Estimates for ideal, clean interfaces

ML-r2SCAN+rVV10 predicts that Pd2Si(10-10) [P-62m] on NbSi2(10-10) [P6222] has a work of separation (WoS) of 3.3 J/m2. ML-r2SCAN+rVV10 gives Zr5Te4(100) [I4/m] on RbLaO2(10-14) [R-3m] (remark: this method failed a lab check: work of separation) a work of separation (WoS) of 0.3 J/m2. ML-r2SCAN+rVV10 gives Im-3m Li(111) on Fm-3m SrO(100) (remark: this method failed a lab check: work of separation) a work of separation (WoS) of 0.9 J/m2. ML-r2SCAN+rVV10 predicts that Cu3Al(001) [Pmmn] on Au(110) [Fm-3m] has a work of separation (WoS) of 3.1 J/m2.